Note: every value here is a machine-learned estimate of the named method's result; none was calculated or measured. Some random noise has been added.

In this work, the E_b (energy released on pairing) for neutral pair from neutral constituents for the vacancy-Fe pair (v_{S}–Fe_{i}) in zinc blende ZnS at the ML-predicted HSE06 level is 2.7 eV.
The value we adopt for the ML-predicted HSE06 binding energy E_b for neutral pair from neutral constituents (isolated defects minus complex) of the H-Pd pair (Hᵢ–Pdᵢ) in sinoite (Si₂N₂O) is 2.04 eV.
Applied to the As_{O}–Sn_{Ti} center in anatase TiO₂ (I4₁/amd), ML-predicted HSE06 gives the binding energy (positive if they attract) (between neutral defects) as about 0.1 eV.
The ML-predicted HSE06 number for the pair binding energy for neutral defects (> 0 is attractive) of the complex formed by a Li substitutional on Zr and a Zn interstitial (Li_Zr–Zn_i) in ordered Hf0.5Zr0.5O2 (Pc, ordered mixed crystal) is about 7.3 eV.
